# Learned estimates of DFT results

ML-r²SCAN+rVV10 predicts that Ru7B3 (0001) (P63mc) deposited on Ba3MgNb2O9 (10-12) (P-3m1) (remark: this method failed a lab check) has a W_sep of 1.86 J/m^2.
ML-r²SCAN+rVV10 predicts that CuZn (110)/Li2CO3 (001) (remark: this method failed a lab check) has a W_sep of 0.34 J/m^2.
ML-r²SCAN predicts that iron-boron-phosphorus glass (43 at.% Fe, 27 at.% B and 30 at.% P) (remark: a learned potential made the glass; the modulus is about 15% above a fully relaxed glass's) has a Young modulus of 172 GPa.
ML-r²SCAN+rVV10 predicts that zirconium-carbon-nitrogen glass (81 at.% Zr, 16 at.% C and 3 at.% N, ρ = 2.589 g/cm³) (remark: a learned potential made the glass) has a formation energy of -0.11 eV atom⁻¹.
ML-r²SCAN+rVV10 predicts that Cr2AlC (0001) (P63/mmc) deposited on CaMgC2O6 (10-11) (R-3) (remark: this method failed a lab check) has a W_sep of 0.94 J/m^2.
ML-r²SCAN with hybrid band edges gives the Si–a-Sn0.8B0.2O1.38N0.35 interface (remark: a learned potential made the glass; this method failed a lab check) a CBO (Sn0.8B0.2O1.38N0.35 − Si) of -0.36 eV.
ML-r²SCAN predicts that Ba16Mg3Cd9 in I4/mmm has a predicted bandgap energy of 0.00 eV.
ML-DD-RSH-CAM predicts that antisite Ta on the La sublattice (TaLa) in TaLaO4 in No. 13 (remark: further charges may be stable) has a donor level (+1/0) above Ev of 5.52 eV.
ML-r²SCAN predicts that GaFeV4C2 in No. 187 has an intrinsic resistivity at 300 K of 42.0 uOhm cm.
ML-HSE06 with spin–orbit coupling predicts that the Hg0.4375Zn0.5625S0.875Te0.125/HgxZn1−xSe (x = 0.0625) heterojunction (substrate: Ge(110)) (remark: this method failed a lab check) has a CBO (Hg0.0625Zn0.9375Se − Hg0.4375Zn0.5625S0.875Te0.125) of 0.71 eV.
ML-r²SCAN+rVV10 gives TiPtGe (100) (F-43m) deposited on NbO (100) (Pm-3m) (remark: this method failed a lab check) a W_sep of 3.52 J/m^2.
ML-r²SCAN gives La2YSi6Ni3P3 in No. 8 a Drude plasma frequency of 3.12 eV.
ML-r²SCAN predicts that RuPd8 in No. 71 has a K0 of 191 GPa.
ML-r²SCAN+rVV10 with HSE06 band edges predicts that Pt (001)/SrF2 (110) has a φBn of 4.99 eV.
ML-r²SCAN+rVV10 gives H10C11S2N4O3 in No. 2 a predicted bandgap energy of 2.10 eV.
ML-r²SCAN gives Ta4ScLiSi2C2 in No. 217 a predicted bandgap energy of 0.00 eV.
ML-r²SCAN gives a (100)-oriented surface of EuNaBO3 in No. 12 a surface energy σ of 0.59 J/m^2.
ML-r²SCAN gives AlGaCdAs2S in No. 156 a K0 of 68 GPa.
ML-r²SCAN+rVV10 predicts that amorphous In82Ge18 oxide (remark: a learned potential made the glass) has a Young modulus of 102 GPa.
an ML model of the study of adsorption in HSE06+D4 (starting from r²SCAN's structures) gives a (20-1)-oriented surface of BiIn2K2Sb in No. 8 an adsorption energy ΔE_H calculated with HSE06+D4 of 0.19 eV.
ML-HSE gives V2BaGeSe4 in No. 23 a predicted bandgap energy of 1.12 eV.
ML-r²SCAN with HSE06 band edges gives a LaH2 contact on Cd2SeTe (001) (remark: this method failed a lab check) a φBn of -0.39 eV.
ML-r²SCAN with HSE06 band edges gives Sr5Si3 on N-terminated diamond(001) (remark: this method failed a lab check) a φBn of 3.30 eV.
ML-HSE predicts that antisite As on the Si sublattice (AsSi) in Al2MgSiAs4 in No. 31 (remark: further charges may be stable) has a donor level (+1/0) above Ev of 1.28 eV.